ML-HSE06 with spin–orbit coupling predicts that In0.1875Al0.125Ga0.6875As/AlAs0.6875P0.3125 on GaAs(001) (remark: this method failed a lab check) has a valence band offset ΔEv (positive if lower in AlAs0.6875P0.3125) of 0.69 eV.
ML-HSE06 with spin–orbit coupling predicts that Al0.8125Ga0.1875As0.9375Sb0.0625/GaAs0.4375Sb0.5625 on GaAs(110) (remark: this method failed a lab check) has a valence band offset ΔEv (positive if lower in GaAs0.4375Sb0.5625) of -1.07 eV.
ML-HSE06 with spin–orbit coupling gives In0.75Al0.1875Ga0.0625As/In0.5Al0.5As on InP(001) (remark: this method failed a lab check) a valence band offset ΔEv (positive if lower in In0.5Al0.5As) of 0.24 eV.
ML-HSE06 with spin–orbit coupling predicts that the interface of HgMgSe (6.25% Hg) with SiGe (87.5% Ge) on a (110) InP substrate (remark: this method failed a lab check) has a valence band offset ΔEv (positive if lower in Si0.125Ge0.875) of -2.15 eV.
ML-HSE06 with spin–orbit coupling gives the interface of AlGaAs (68.75% Al) with In0.1875Ga0.8125As0.25P0.75 on a (001) GaAs substrate (remark: this method failed a lab check) a valence band offset ΔEv (positive if lower in In0.1875Ga0.8125As0.25P0.75) of -0.11 eV.
ML-HSE06 with spin–orbit coupling gives the interface of In0.875Al0.125As0.125P0.875 with InAlP (56.25% In) on a (110) In0.3125Al0.6875P substrate (remark: this method failed a lab check) a valence band offset ΔEv (positive if lower in In0.5625Al0.4375P) of 0.42 eV.
ML-HSE06 with spin–orbit coupling gives the interface of SiGe (75% Ge) with Si0.875Ge0.0625Sn0.0625 on a (001) Si0.5Ge0.5 substrate (remark: this method failed a lab check) a valence band offset ΔEv (positive if lower in Si0.875Ge0.0625Sn0.0625) of 0.42 eV.
ML-HSE06 with spin–orbit coupling gives Zn0.125Cd0.875Se/GaAs on In0.375Al0.625As(001) (remark: this method failed a lab check) a valence band offset ΔEv (positive if lower in GaAs) of -0.82 eV.
ML-HSE06 with spin–orbit coupling gives In0.5625Al0.4375As0.5Sb0.5/InP on GaSb(001) (remark: this method failed a lab check) a valence band offset ΔEv (positive if lower in InP) of 0.41 eV.
ML-HSE06 with spin–orbit coupling gives the interface of Al0.9375Ga0.0625As0.6875P0.3125 with ZnSeTe (31.25% Te) on a (001) InP substrate (remark: this method failed a lab check) a valence band offset ΔEv (positive if lower in ZnSe0.6875Te0.3125) of 0.05 eV.
ML-HSE06 with spin–orbit coupling gives the interface of Al0.3125Ga0.6875P0.75Sb0.25 with InAlAs (6.25% In) on a (001) In0.25Al0.75As substrate (remark: this method failed a lab check) a valence band offset ΔEv (positive if lower in In0.0625Al0.9375As) of 0.49 eV.
ML-HSE06 with spin–orbit coupling gives HgSe/In0.8125Al0.1875P on InP(001) (remark: this method failed a lab check) a valence band offset ΔEv (positive if lower in In0.8125Al0.1875P) of 0.39 eV.